Wherever a method is named below, the value is a machine-learned estimate of what it would give, not a calculation or measurement. Some random noise has been added.

The predicted film-substrate work of separation (including relaxation, with the impurity remaining on the surface where it is more stable) for the Sb(0001)/La2O3(0001) junction incorporating an amount of O equivalent to 1.14 ML (remark: this method failed a lab check: a work of adhesion's change between two substrates), using ML-r²SCAN+rVV10, is about 0.56 J/m2.
For reference, the ML-r²SCAN work of separation (relaxed, with the impurity staying on whichever surface gives the lower energy) for an overlayer of Ni(001) on β-gallia-type Ga2O3(010) with 1.4e15 F atoms per square centimetre at the buried interface (remark: not checked against measurements) is 0.5 J/m2.
For Al(111) on MoSi2(001) with Mg impurities at 6.1e14 cm⁻² where the two meet (remark: not checked against measurements), we find the ML-r²SCAN relaxed work of separation (impurity left on the energetically preferred surface) to be 1.4 J/m2.
When the NiAl(110)/TiC(110) interface after the addition of S impurities at 2.5e14 cm⁻² (remark: not checked against measurements) is treated with ML-r²SCAN, the work of separation is 2.3 J/m2.
